formula & symmetry & case & method & remark & result \\
\hline
ordered Ba₂Hf₀.₄Zr₀.₆MgS₅ & P3m1 & - & ML-r2SCAN+rVV10 & without LO-TO splitting & highest zone-center phonon frequency 439 cm⁻¹ \\
interface of Hg₀.₃₇₅Cd₀.₁₂₅Mg₀.₅Te with ZnCdTe (Zn fraction 0.4375) grown on CdS₀.₃₇₅Te₀.₆₂₅(110) & - & - & ML-HSE06 + spin-orbit coupling & this method failed a lab check & electron barrier from the first layer into the second 0.22 eV \\
PtSb deposited on SiGe (110) & - & - & ML-r2SCAN with HSE06 band edges & this method failed a lab check & electron barrier 0.85 eV \\
CaMg2(AsO4)2 & R-3 & at 300 K & ML-r²SCAN & - & isotopically pure lattice thermal conductivity 2.58 W/(m K) \\
CsPAt3 & P21/c & (10-4) surface & an ML model of the study of adsorption in HSE06 (starting from r2SCAN+rVV10's structures) & - & adsorption energy of CO by HSE06 -0.11 eV \\
NiCa₂SrGe₂ & C2/c & - & ML-r²SCAN & - & estimated band gap 0.00 eV \\
MgSiN2 & P41212 & (100) surface & ML-r2SCAN+rVV10 & - & ionization potential 4.95 eV \\
Sc₃FeO₆ & Ia3̄ & - & ML-r2SCAN+U & - & bulk modulus 187 GPa \\
glassy P₂O₅-ZrO₂-La₂O₃ (34.7 mol% ZrO₂ and 7.4 mol% La₂O₃, balance P₂O₅) & - & - & ML-r2SCAN+rVV10 & a learned potential made the glass & density 3.36 g/cm³ \\
YbNiMg2 & Cmcm & - & ML-r²SCAN & - & estimated band gap 0.00 eV \\
Ni (001)/V-terminated VB₂ (0001) interface & - & - & ML-r2SCAN+rVV10 & this method failed a lab check & work of separation 5.66 J/m² \\
PbXe₃F₁₈P₂ & C2/m & - & ML-HSE06 & - & estimated band gap 4.62 eV \\
Co₁₆Sr₂Ge₅ & P2₁/m & (014) face & ML-r²SCAN & - & work function 3.77 eV \\
Ti4Au4N3 & P-6m2 & (10-10) surface & ML-r²SCAN & - & surface energy 1.46 J/m² \\
Pt & Fm3̄m & La at infinite dilution & ML-r²SCAN & - & heat of solution from its element -2.50 eV \\
CaB₁₀O₁₆ & R3m & - & ML-r²SCAN & - & mean lattice thermal conductivity with one isotope of each element at 300 K by the Boltzmann equation in r2SCAN 3.06 W/(m K) \\